ML estimates for possibly hypothetical materials

According to ML-DFT-r2SCAN, orthorhombic Sr₃Mg₂In₉(011) [Immm, No. 71] has a WF of 3.62 eV.

According to ML-DFT-r2SCAN, orthorhombic Y₂Zn₄CuPdRu [Amm2, No. 38] has a ħω_p of 3.58 eV.

At the ML model of the study of adsorption in HSE06+D4 (starting from r2SCAN+rVV10's structures) level, orthorhombic HfW(130) [Cmmm, No. 65] shows an E_ads(S) from HSE06+D4 of -3.76 eV.

According to ML-DFT-r2SCAN, antifluorite K₂S has a high-frequency dielectric constant of 2.92.

At the ML-DFT-r2SCAN level, monoclinic CdMg₃SnN₄ [Cm, No. 8] shows a static relative permittivity of 13.7.

According to an ML model of a dielectric-dependent hybrid with spin–orbit coupling, the interface of SrSnₓTi₁₋ₓO₃ (x = 0.25) with YₓBi₁₋ₓScO₃ (x = 0.5) (substrate: BaTiO₃(001)) (remark: this method failed a lab check) has a VBO (SrSn₀.₂₅Ti₀.₇₅O₃ relative to Y₀.₅Bi₀.₅ScO₃) of -0.89 eV.

At the ML-r2SCAN+rVV10 level, orthorhombic Fe₂SF₂ [Cmcm, No. 63] shows an estimated electronic band gap of 0.58 eV.

At the ML-DFT-r2SCAN level, tetragonal AgLiHgSnS₄ [I-4, No. 82] (300 K) shows a κ_lat without phonon-isotope scattering of 0.77 W/(m K).

At the ML-DFT-r2SCAN level, tetragonal ZrV₂Nb [P4/mmm, No. 123] shows an E_form of 0.04 eV/atom.

According to ML-r2SCANh, CaAl4Si8O23 [P-1] (remark: without LO-TO splitting) has a top zone-centre optical mode of 1251 cm⁻¹.

At the ML-DFT-r2SCAN level, TaAg2Ir [Fm-3m] shows an estimated electronic band gap of 0.00 eV.

According to ML-r2SCAN+rVV10, tetragonal RbLuV₂Se₄ [I-4m2, No. 119] has a B0 of 54 GPa.